At the ML-r2SCAN meta-GGA level, Li2NaBO3 in P-4m2, tetragonal shows an electron polaron mass of 1.20 m_e.